Machine-learning estimates, not calculations

h-BN, Sr on B's site next to interstitial Na by ML-predicted HSE06 (remark: shallow levels aren't counted) -> thermodynamic charge transition level (0/-1) from the valence band 4.66 eV
m-HfO2, first-neighbour pair formed by Ta substituting for Hf and the Cu-on-Hf substitution by ML-predicted HSE06 (remark: shallow levels aren't counted) -> -1/-2 thermodynamic level (from VBM) 2.88 eV
zinc-blende ZnSe, S substituting for Se as a nearest neighbour of substitutional Cu on the Zn site by surrogate HSE06 (remark: shallow levels aren't counted) -> ε(0/-1) above the valence band maximum 0.59 eV
ZrSiO4 (I41/amd), nearest-neighbour configuration of a single Ga atom replacing Zr and one P atom in place of a host Si atom by surrogate HSE06 (remark: shallow levels aren't counted) -> +1/0 level relative to the VBM 0.38 eV
monoclinic indium gallium zinc oxide (P2/m), vanadium in an interstitial position next to zirconium at the zinc position, an ordered alloy by estimated HSE06 hybrid DFT (remark: shallow levels aren't counted) -> charge-state transition level (+2/+1) referenced to the VBM 2.8 eV
hafnon, HfSiO4, Y on Hf's site next to interstitial Mn by ML-predicted HSE06 (remark: shallow levels aren't counted) -> energy of the 0/-1 transition above the valence band top 4.78 eV
4H-SiC, Ag at a site normally held by Si next to the Co_i defect by surrogate HSE06 (remark: shallow levels aren't counted) -> transition level above valence band (+2/+1) 0.14 eV
HfZrO4 (Pc), nearest-neighbor pair of B at a Hf site and Al substituting for Hf, an ordered alloy by ML-predicted HSE06 (remark: shallow levels aren't counted) -> +1/0 ionization level above the VBM 0.76 eV
α-Al2O3 (R-3c), Sn on the Al sublattice and a single O interstitial side by side by estimated HSE06 (remark: shallow levels aren't counted) -> location of ε(+2/+1) above the valence band edge 0.89 eV
C (Fd-3m), Sn in place of one C atom beside In at a C site by ML-predicted HSE06 (remark: shallow levels aren't counted) -> thermodynamic +1/0 level above the valence band 3.01 eV
germanium, Au on Ge's site next to Si on Ge's site by ML-HSE06 (remark: shallow levels aren't counted) -> 0/-1 ionization level above the VBM 0.2 eV
beta-Ga2O3 (C2/m), interstitial N next to interstitial vanadium (V, which isn't a vacancy) by estimated hybrid DFT (HSE06) (remark: shallow levels aren't counted) -> (2+/+) level relative to the valence band maximum 2.57 eV